# Predictions of a model fitted to DFT for materials that may not exist

Task: estimate the ML-r2SCAN+rVV10 result for C14H15P5O4 in P-1.
Answer: effective mass of a hole (m*h) 8.7 m_0

Task: estimate the ML-r2SCAN+rVV10 result for ZrTl2I2Cl4 in C2/m.
Answer: effective mass of a hole (m*h) 1.23 m_0

Task: estimate the ML-r2SCAN+U result for RhCoBaO6 in P1.
Answer: effective mass of a hole (m*h) 6.4 m_0

Task: estimate the ML-r²SCAN result for ZnLa2O4 in P4/nmm.
Answer: effective mass of a hole (m*h) 1.17 m_0

Q: What does ML-r²SCAN give for AgK3Rb2F6 in C2/m?
A: The effective mass of a hole (m*h) is 29.4 m_0.

Task: estimate the ML-r²SCAN result for NpCrMgO6 in Cm.
Answer: effective mass of a hole (m*h) 6.0 m_0

Task: estimate the ML-r²SCAN result for HfLa2Se5 in Pnma.
Answer: effective mass of a hole (m*h) 0.56 m_0

Q: What does ML-r2SCAN+rVV10 give for CAS2 in P-1?
A: The effective mass of a hole (m*h) is 8.7 m_0.

Task: estimate the ML-r²SCAN result for CdTm2O2Cl4 in C2/c.
Answer: effective mass of a hole (m*h) 2.36 m_0

Task: estimate the ML-r²SCAN result for Sr4Zn3Si3O13 in P-43n.
Answer: effective mass of a hole (m*h) 8.4 m_0

Task: estimate the ML-r2SCAN+rVV10 result for Hg2CuTl3Br6ClF2 in P4mm.
Answer: effective mass of a hole (m*h) 1.41 m_0

Q: What does ML-r2SCAN+rVV10 give for LiCuMg3S4 in R3m?
A: The effective mass of a hole (m*h) is 1.72 m_0.